Machine-learning estimates for materials that may not exist (not calculations):

- K6Ca3S4O2 (space group P1): ML-r2SCAN shifted to the HSE06 gap refractive index at long wavelengths 1.84
- monoclinic P₇H₅BrN₂S (space group Pc): ML-r2SCAN+rVV10 shifted to the HSE06 gap refractive index at long wavelengths 2.23
- Cr3B7O13Br (space group P2/c): ML-r2SCAN+U shifted to the HSE06 gap refractive index at long wavelengths 1.77
- CdH2SAt2 (space group Cmc21): ML-r2SCAN+rVV10 shifted to the HSE06 gap refractive index at long wavelengths 2.19
- monoclinic As₂OF₈ (space group C2/m): ML-r2SCAN+rVV10 shifted to the HSE06 gap refractive index at long wavelengths 1.482
- rhombohedral Li₂PtTe₃O₁₂ (space group R3̄m): ML-r2SCAN shifted to the HSE06 gap refractive index at long wavelengths 2.01
- triclinic RbC₂F₇O₆ (space group P1̄): ML-r2SCAN shifted to the HSE06 gap refractive index at long wavelengths 1.444
- cubic IrTe₆Br₃ (space group Im3̄m): ML-r2SCAN+rVV10 shifted to the HSE06 gap refractive index at long wavelengths 3.36
- triclinic calcium yttrium magnesium selenide (Ca₂Y₂Mg₂Se₇) (space group P1̄): ML-r2SCAN shifted to the HSE06 gap + spin-orbit coupling refractive index at long wavelengths 2.40
- rhombohedral Ag₃AsO₄ (space group R3c): ML-r2SCAN shifted to the HSE06 gap refractive index at long wavelengths 2.09
- orthorhombic ScSCl (space group Pmmn): ML-r2SCAN+rVV10 shifted to the HSE06 gap refractive index at long wavelengths 2.23
- triclinic Si₁₆H₁₉InS₂ (space group P1̄): ML-r2SCAN+rVV10 shifted to the HSE06 gap refractive index at long wavelengths 2.28
- NiSc2O4 (space group P21/c): ML-r2SCAN+U shifted to the HSE06 gap refractive index at long wavelengths 2.05
- orthorhombic potassium gadolinium molybdenum oxide (KGdMo₂O₈) (space group Pbcn): ML-r2SCAN shifted to the HSE06 gap refractive index at long wavelengths 1.94
- monoclinic rubidium rhodium lead sulfide (Rb₂Rh₂PbS₆) (space group C2/m): ML-r2SCAN shifted to the HSE06 gap refractive index at long wavelengths 2.81
- K2InNpO6 (space group Fm-3m): ML-r2SCAN shifted to the HSE06 gap refractive index at long wavelengths 2.06
- monoclinic sodium thallium fluoride (NaTlF₂) (space group P2₁/m): ML-r2SCAN shifted to the HSE06 gap refractive index at long wavelengths 1.84
- monoclinic CaFePoO₆ (space group C2): ML-r2SCAN+U shifted to the HSE06 gap refractive index at long wavelengths 2.31
- rhombohedral NaSi₃SbTe₅ (space group R3m): ML-r2SCAN shifted to the HSE06 gap + spin-orbit coupling refractive index at long wavelengths 4.94
- C7H8Cl3N (space group P21/c): ML-r2SCAN+rVV10 shifted to the HSE06 gap refractive index at long wavelengths 1.78
- orthorhombic vanadium tungsten oxide (V₂WO₈) (space group Cmm2): ML-r2SCAN+rVV10 shifted to the HSE06 gap refractive index at long wavelengths 2.32
- rhombohedral sodium plutonium oxide (Na₇PuO₆) (space group R3): ML-r2SCAN shifted to the HSE06 gap refractive index at long wavelengths 1.77
- triclinic CoIn₂V₃(PO₄)₆ (space group P1): ML-r2SCAN+U shifted to the HSE06 gap refractive index at long wavelengths 1.93
- tetragonal NaBiWMoO₈ (space group I4̄): ML-r2SCAN shifted to the HSE06 gap refractive index at long wavelengths 2.21
- tetragonal lithium ytterbium oxide (LiYbO₂) (space group I4₁/amd): ML-r2SCAN shifted to the HSE06 gap refractive index at long wavelengths 1.77
- rhombohedral Ba₂YAsO₆ (space group R3̄): ML-r2SCAN shifted to the HSE06 gap refractive index at long wavelengths 1.95
- K2SrGa4Si4O16 (space group Iba2): ML-r2SCAN shifted to the HSE06 gap refractive index at long wavelengths 1.597
- SrTa(PO4)2 (space group I4mm): ML-r2SCAN+U shifted to the HSE06 gap refractive index at long wavelengths 1.71
- tetragonal C₆H₂₀I₄N₂O₂Pb (space group P4̄2₁m): ML-r2SCAN+rVV10 shifted to the HSE06 gap refractive index at long wavelengths 1.99
- monoclinic C₄H₈N₁₆O₂ (space group P2): ML-r2SCAN+rVV10 shifted to the HSE06 gap refractive index at long wavelengths 1.75
- hexagonal LaSeF (space group P6₃/mmc): ML-r2SCAN shifted to the HSE06 gap refractive index at long wavelengths 2.35
- TmMnO3 (space group P63cm): ML-r2SCAN+U shifted to the HSE06 gap refractive index at long wavelengths 2.10